trigonal CsYbP₂O₇ (P-31c, no. 163) by ML-r2SCAN and HSE06 -> ε_s 7.2
orthorhombic Cu₂ZnO₃ (Pmmn, no. 59) by ML-r2SCAN+U+rVV10, with HSE06's ε∞ -> ε_s 12.2
orthorhombic YMgScO₄ (Pnma, no. 62) by ML-r2SCAN0 -> ε_s 17.4
cubic Cs₂PdF₆ (Fm-3m, no. 225) by ML-r2SCAN -> ε_s 4.54
monoclinic ScCrO₂(OH)₂ (Pm, no. 6) by ML-r2SCAN+U, with HSE06's ε∞ -> ε_s 11.9
monoclinic Ca₂Ga₂O₅ (Cc, no. 9) by ML-r2SCAN and HSE06 -> ε_s 11.6
cubic zinc fluoride (ZnF₂) (P2₁3, no. 198) by ML-PBE0 -> ε_s 8.0
monoclinic Sc(O₂)(PO₄) (P2₁/c, no. 14) by ML-r2SCANh -> ε_s 6.8
monoclinic LaLiSrTe₃ (P2₁/m, no. 11) by ML-r2SCAN and r2SCAN+rVV10 -> ε_s 13.2
orthorhombic BaB₂Se₄ (Cccm, no. 66) by ML-r2SCAN and r2SCAN+rVV10 -> ε_s 8.2
triclinic KMg₄Al₉Si₉O₃₆ (P1, no. 1) by ML-r2SCAN -> ε_s 5.89
monoclinic Lu₆IF₁₆ (C2/m, no. 12) by ML-r2SCAN -> ε_s 10.5
GaScTeO6 (P42nm) by ML-r2SCAN+U and HSE06 -> ε_s 13.4
monoclinic Cs₂TaF₇ (C2/c, no. 15) by ML-r2SCAN -> ε_s 7.2
rhombohedral BaBiFeTiO₆ (R3, no. 146) by ML-r2SCAN+U, with HSE06's ε∞ -> ε_s 42.0
orthorhombic Rb₂CaZn₄Te₆S (Amm2, no. 38) by ML-r2SCAN -> ε_s 10.8